Surrogate-model predictions

With surrogate r2SCAN+rVV10, we obtain for I4/mmm HfH2(101) on I4/mcm CuAl2(211) an ideal work of separation of 2.18 J m⁻². Calculations on pyrochlore Bi₂Ir₂O₇(111)/β-PbF₂(111) with surrogate r2SCAN+rVV10 (remark: this method failed a lab check: work of separation) yield an ideal work of separation of 1.04 J m⁻². With surrogate r2SCAN+rVV10, we obtain for cubic MgRh₂O₄(100)/cubic SrO(100) an ideal work of separation of 1.57 J m⁻². Calculations on C2/m Pt3Si(10-1) on Fm-3m Rh2P(110) with surrogate r2SCAN+rVV10 yield an ideal work of separation of 3 J m⁻². With surrogate r2SCAN+rVV10, we obtain for P21/m ZrTe3(001) on Fm-3m Rh(100) an ideal work of separation of 2.07 J m⁻². Calculations on orthorhombic Nb₃B₄(101)/orthorhombic K₂Se₃(110) with surrogate r2SCAN+rVV10 (remark: this method failed a lab check: work of separation) yield an ideal work of separation of 2.32 J m⁻². With surrogate r2SCAN+rVV10, we obtain for D03 LaMg₃(110)/monoclinic Hf₂Te(001) an ideal work of separation of 1.41 J m⁻². With surrogate r2SCAN+rVV10, we obtain for Be(0001) on Y-ended YB2(0001) (aluminium diboride structure) (remark: this method has passed no lab check, and failed one on pairs that react) an ideal work of separation of 2.78 J m⁻². Calculations on Fd-3m LaRu2(100) on F-43m GaAs(110) with surrogate r2SCAN+rVV10 (remark: this method failed a lab check: work of separation) yield an ideal work of separation of 2.03 J m⁻². Calculations on Fm-3m ScB12(111) on P6/mmm ThIr5(11-21) with surrogate r2SCAN+rVV10 yield an ideal work of separation of 5.07 J m⁻². With surrogate r2SCAN+rVV10, we obtain for orthorhombic PtO₂(010)/cubic YNiBi(110) an ideal work of separation of 3.9 J m⁻². Calculations on tetragonal FePt(101)/cubic LuRh₂(111) with surrogate r2SCAN+rVV10 yield an ideal work of separation of 3.97 J m⁻². With surrogate r2SCAN+rVV10, we obtain for tetragonal MgSiAs₂(110)/cubic Ge(100) an ideal work of separation of 0.98 J m⁻². Calculations on Pm-3m FeCo(110) on Cmcm YGe3(021) with surrogate r2SCAN+rVV10 yield an ideal work of separation of 3 J m⁻². With surrogate r2SCAN+rVV10, we obtain for cubic HfRu(110)/MAX-phase V₂GaC(0001) an ideal work of separation of 4.84 J m⁻². Calculations on hexagonal Mg(101̄0)/cubic ScPt(110) with surrogate r2SCAN+rVV10 yield an ideal work of separation of 1.85 J m⁻².